In place of calculations or measurements, all entries below give a machine-learned model's estimate of what the named method would yield. Some random noise has been added.

Note that the estimated r²SCAN interfacial work of separation for Pd(001) deposited over 1.3e15 Mn atoms per square centimetre on Y2SiO5(-111) (remark: not checked against measurements) is 1.7 J/m^2.
If you need the association energy (> 0 is attractive) for neutral pair from neutral constituents for Nb on Ge's site next to interstitial Ag in diamond-cubic Ge (Fd-3m), estimated HSE06 gives 1.8 eV.
The best-site segregation energy (interface minus semiconductor interior) obtained with estimated r²SCAN for Te at a site normally held by Si at an interface site in the LuSi (CrB type)/SiGe(001) stack (remark: an idealized interface) is -0.7 eV.
Question: For the Re(W)–Sb(S) center in 2H-WS2, what is the Eb (isolated defects minus complex) for neutral pair from neutral constituents in estimated HSE06? Answer: 0.59 eV.
